These notes report only estimates from a machine-learned model of what the named methods would give, not calculations or measurements. Some random noise has been added.

In this work, the total complex binding energy (summed formation energies of the neutral constituents minus that of the neutral cluster) for a vacancy whose nearest neighbours include one Se and two Te in diamond cubic Si (Fd-3m) at the ML-estimated DFT-HSE06 level is about 8.3 eV.
The ML-estimated DFT-r2SCAN functional places the relaxed work of separation (cost per unit area of detaching the film, with the impurity on the more favourable face) for Bi(0001) on Ta2C(01-12) (anti-CdI2 type) with H impurities at 8.8e14 cm⁻² trapped beneath the film (remark: not checked against measurements) at 0.5 J m⁻².
For a system consisting of a single Ta interstitial trapped by the Bi3V complex in α-germanium, the ML-estimated DFT-HSE06 interstitial detachment energy (cost of moving the added interstitial far from the cluster, all species neutral) is 1.4 eV.
For the pairing energy (neutral pair from neutral constituents, energy released on pairing) of oxygen in an interstitial position adjacent to a manganese substitutional (Oᵢ–Mn_Si) in Si, ML-estimated DFT-HSE06 yields 0.4 eV.
Entry for Si on Ge's site next to interstitial Zn in diamond-cubic Ge (Fd-3m): ML-estimated DFT-HSE06 binding energy of the complex (energy cost of separating the pair) for neutral pair from neutral constituents = 0.6 eV.
Q: What is the ML-estimated DFT-r2SCAN relaxed separation work for a film of Pd(111) on Pt-terminated PtCoO2(0001) (delafossite type) with 8.3e14 atoms/cm² of O at the interface (remark: not checked against measurements)? A: 2.6 J m⁻².
Our ML-estimated DFT-HSE06 estimate of the binding energy (positive if they attract) (between neutral defects) for interstitial Nb next to interstitial Pd in tetragonal SrTiO3 (I4/mcm) is 0.93 eV.
The ML-estimated DFT-HSE06 attachment energy (one extra neutral interstitial joining a neutral cluster, positive if bound) for the complex formed when one F atom in an interstitial position joins a dopant-vacancy complex of composition Ga2V in Ge is about 2.4 eV.
Turning to the Ni(111)/WO3(010) (monoclinic tungsten trioxide type) boundary decorated with 7.2 atoms/nm² of Cl (remark: this method failed a lab check: a work of adhesion's change between two substrates), the ML-estimated r2SCAN+rVV10 relaxed separation work amounts to 0.3 J m⁻².
This section concerns the interface between W(110) and TiSi-terminated Ti5Si3(10-11) (Mn5Si3 type) containing Al at a coverage of 1/3 ML (remark: this method has passed no lab check, and failed one on pairs that react), whose relaxed work of adhesion in ML-estimated r2SCAN+rVV10 is 3.9 J m⁻².
Evaluating the E$_{bind}$ (positive means attraction) for neutral defects for Zr substituting for Cu adjacent to the Mn interstitial ($\mathrm{Zr_{Cu}}$–$\mathrm{Mn_{i}}$) in cuprite Cu$_2$O with ML-estimated DFT-HSE06 gives about 2.3 eV.
The work of adhesion (energy per area to part the interface into relaxed surfaces, leaving the impurity where the energy is lower) for Au(001) on Si-terminated CoSi(111) (FeSi type) with 1.1e15 atoms/cm² of Mn between them (remark: not checked against measurements), according to ML-estimated DFT-r2SCAN, is 2.80 J m⁻².
For a system consisting of Na on Ge's site next to interstitial F in diamond-cubic Ge (Fd-3m), the ML-estimated DFT-HSE06 complex binding energy for neutral defects (> 0 is attractive) is about 1.94 eV.
